# Predictions of a model fitted to DFT for materials that may not exist (not first-principles results)

Calculations on ZrGa2CoO6 (P-1) with ML-DFT (r2SCAN) yield a cohesive energy of the solid of 5.7 eV atom⁻¹.
Calculations on Lu2CsF7 (P-62m) with ML-DFT (r2SCAN) yield a cohesive energy of the solid of 5.7 eV atom⁻¹.
With ML-DFT (r2SCAN), we obtain for LaZrAgZn (F-43m) a cohesive energy of the solid of 3.6 eV atom⁻¹.
Calculations on C8H32Ni2V2Al24 (P-1) with ML-r²SCAN+rVV10 yield a cohesive energy of the solid of 3.8 eV atom⁻¹.
Calculations on Ga3PdY (Pnma) with ML-DFT (r2SCAN) yield a cohesive energy of the solid of 4.1 eV atom⁻¹.
Calculations on Ag2Cu3Ga2Ti (P-6) with ML-DFT (r2SCAN) yield a cohesive energy of the solid of 3.6 eV atom⁻¹.
Calculations on C13H16N2O4 (P-1) with ML-DFT (r2SCAN) yield a cohesive energy of the solid of 4.8 eV atom⁻¹.
Calculations on Rb2V3I9 (C2/m) with ML-r²SCAN+rVV10 yield a cohesive energy of the solid of 3.0 eV atom⁻¹.
With ML-DFT (r2SCAN), we obtain for Ag4Se3Br (Pmn21) a cohesive energy of the solid of 2.7 eV atom⁻¹.
With ML-DFT (r2SCAN), we obtain for VTiMgB2N2 (R3m) a cohesive energy of the solid of 5.9 eV atom⁻¹.
Calculations on GaPtAs (P213) with ML-DFT (r2SCAN) yield a cohesive energy of the solid of 4.2 eV atom⁻¹.
Calculations on ZrNb2RuAu (Pmmn) with ML-DFT (r2SCAN) yield a cohesive energy of the solid of 6.0 eV atom⁻¹.
Calculations on HgBa2O (Fm-3m) with ML-DFT (r2SCAN) yield a cohesive energy of the solid of 3.4 eV atom⁻¹.
Calculations on Si14H24Sr2F4O4S4 (P-1) with ML-r²SCAN+rVV10 yield a cohesive energy of the solid of 3.9 eV atom⁻¹.
Calculations on Al8Ba4YSi (I4/mmm) with ML-DFT (r2SCAN) yield a cohesive energy of the solid of 3.6 eV atom⁻¹.
Calculations on NbTiN3 (C2/m) with ML-DFT (r2SCAN) yield a cohesive energy of the solid of 6.4 eV atom⁻¹.